Values estimated by a neural network for real and hypothetical materials.

We ran ML-r2SCAN+U on AlVO4 (space group Cmcm) and found that its lead of parallel spins over the best other order is -1 meV per magnetic atom.